ML estimates (not first-principles results):

Q: What does ML-r2SCAN meta-GGA give for Ba4MgTc2O12 (R3m, no. 160)?
A: The c-axis hole effective mass is 9.0 m_0.